Estimated by a model fitted to DFT

ML-HSE06 gives the complex formed by a substitutional F impurity at the N site and a substitutional Zr impurity at the Ga site in wurtzite gallium nitride a complex binding energy (F_{N}⁰ + Zr_{Ga}⁺¹ -> (F_{N}-Zr_{Ga})⁺¹, energy cost of separating the pair) of 0.56 eV. ML-HSE06 predicts that P on Al's site next to Zn on Al's site in θ-Al2O3 [C2/m] has a complex binding energy (neutral pair from neutral constituents, energy cost of separating the pair) of 3.83 eV. estimated HSE06 gives the complex formed by the Cl interstitial and the Cr interstitial in diamond cubic silicon [#227] a complex binding energy (p-type limit, EF = Ev, energy cost of separating the pair) of 0.14 eV. ML-HSE06 gives the complex formed by a substitutional F impurity at the O site and a substitutional I impurity at the O site in quartz (silica) [#154] a complex binding energy (neutral pair from neutral constituents, energy cost of separating the pair) of 3.49 eV. estimated HSE06 gives S on O's site next to Y on Hf's site in HfZrO4 [Pc] (an ordered alloy) a complex binding energy (S_{O}⁺⁶ + Y_{Hf}⁻¹ -> (S_{O}-Y_{Hf})⁺⁵, energy cost of separating the pair) of 1.19 eV. ML-HSE06 predicts that the complex formed by a substitutional Au impurity at the C site and a substitutional Cl impurity at the C site in β-silicon carbide has a complex binding energy (Au_{C}⁰ + Cl_{C}⁺³ -> (Au_{C}-Cl_{C})⁺³, energy cost of separating the pair) of 0.59 eV. ML-HSE06 gives Be on W's site next to Cd on W's site in 2H-WS2 [P63/mmc] a complex binding energy (neutral pair from neutral constituents, energy cost of separating the pair) of 1.21 eV. ML-estimated HSE06 predicts that the complex formed by the Cl interstitial and the Cl interstitial in α-quartz germanium dioxide has a complex binding energy (Clᵢ⁺¹ + Clᵢ⁺¹ -> (Clᵢ-Clᵢ)⁺², energy cost of separating the pair) of -0.04 eV. ML-predicted HSE06 gives the complex formed by a substitutional Ti impurity at the Si site and a substitutional Zr impurity at the Si site in hafnium silicate [#141] a complex binding energy (Ti_{Si}⁻¹ + Zr_{Si}⁰ -> (Ti_{Si}-Zr_{Si})⁻¹, energy cost of separating the pair) of 0.13 eV. ML-HSE06 predicts that the complex formed by a substitutional Ag dopant and the H interstitial in carbon [#227] has a complex binding energy (Ag_{C}⁰ + Hᵢ⁰ -> (Ag_{C}-Hᵢ)⁰, energy cost of separating the pair) of 3.53 eV. ML-predicted HSE06 predicts that the complex formed by a substitutional N impurity at the As site and a substitutional Y impurity at the Ga site in zinc-blende gallium arsenide has a complex binding energy (neutral pair from neutral constituents, energy cost of separating the pair) of 0.69 eV. ML-predicted HSE06 predicts that Ca on Hf's site next to Lu on Hf's site in HfO2 [Pca21] has a complex binding energy (Fermi level at the host's own trapped hole's level, energy cost of separating the pair) of 0.87 eV. ML-estimated HSE06 gives the complex formed by a substitutional As impurity at the N site and a N vacancy in wurtzite aluminum nitride [#186] a complex binding energy (n-type limit, EF = Ec, energy cost of separating the pair) of 1.26 eV. estimated HSE06 gives the complex formed by a substitutional Re impurity at the In site and a substitutional Sc impurity at the Ga site in IGZO [#10] (ordered alloy) a complex binding energy (Re_{In}⁺² + Sc_{Ga}⁰ -> (Re_{In}-Sc_{Ga})⁺², energy cost of separating the pair) of 0.1 eV. ML-estimated HSE06 predicts that the complex formed by a substitutional Cd impurity at the Zr site and a substitutional La impurity at the Zr site in baddeleyite (zirconia) has a complex binding energy (Cd_{Zr}⁰ + La_{Zr}⁻¹ -> (Cd_{Zr}-La_{Zr})⁻¹, energy cost of separating the pair) of 0.87 eV. ML-estimated HSE06 gives the complex formed by a substitutional Ta impurity at the In site and a substitutional Y impurity at the In site in zinc-blende indium phosphide [#216] a complex binding energy (neutral pair from neutral constituents, energy cost of separating the pair) of 0.06 eV. ML-HSE06 gives the complex formed by a substitutional Be impurity at the Zr site and a substitutional Se impurity at the O site in zirconium silicate [#141] a complex binding energy (neutral pair from neutral constituents, energy cost of separating the pair) of 3.41 eV. surrogate HSE06 gives the complex formed by the C interstitial and the Ni interstitial in ceria (CeO₂) [#225] a complex binding energy (EF = Ev + Eg/2, energy cost of separating the pair) of -0.48 eV. estimated HSE06 predicts that the complex formed by a substitutional N impurity at the O site and a substitutional Sn impurity at the Ga site in beta-gallium oxide [#12] has a complex binding energy (N_{O}⁺¹ + Sn_{Ga}⁺¹ -> (N_{O}-Sn_{Ga})⁺², energy cost of separating the pair) of -0.52 eV. ML-predicted HSE06 gives the complex formed by a substitutional Hf impurity at the In site and a substitutional Na impurity at the In site in bixbyite indium oxide a complex binding energy (neutral pair from neutral constituents, energy cost of separating the pair) of 2.49 eV. estimated HSE06 gives the complex formed by a substitutional Te dopant and the Li interstitial in diamond-cubic germanium [#227] a complex binding energy (neutral pair from neutral constituents, energy cost of separating the pair) of 0.06 eV. ML-HSE06 predicts that As on Ge's site next to F on Ge's site in zinc-blende SiGe [F-43m] (an ordered alloy) has a complex binding energy (As_{Ge}⁺¹ + F_{Ge}⁻¹ -> (As_{Ge}-F_{Ge})⁰, energy cost of separating the pair) of 0.89 eV. estimated HSE06 predicts that the complex formed by a substitutional B impurity at the Si site and a substitutional Sb impurity at the Si site in beta-silicon nitride has a complex binding energy (B_{Si}⁰ + Sb_{Si}⁺¹ -> (B_{Si}-Sb_{Si})⁺¹, energy cost of separating the pair) of 0.31 eV. surrogate HSE06 gives the complex formed by a substitutional S impurity at the N site and a substitutional Y impurity at the B site in h-boron nitride a complex binding energy (neutral pair from neutral constituents, energy cost of separating the pair) of 1.57 eV. ML-estimated HSE06 predicts that the complex formed by a substitutional Y impurity at the Ga site and the Cl interstitial in 3C-gallium phosphide has a complex binding energy (Y_{Ga}⁰ + Clᵢ⁰ -> (Y_{Ga}-Clᵢ)⁰, energy cost of separating the pair) of 0.39 eV. ML-estimated HSE06 predicts that the complex formed by a substitutional In impurity at the Ti site and the C interstitial in rutile titanium dioxide [#136] has a complex binding energy (In_{Ti}⁻¹ + Cᵢ⁺² -> (In_{Ti}-Cᵢ)⁺¹, energy cost of separating the pair) of 0.32 eV.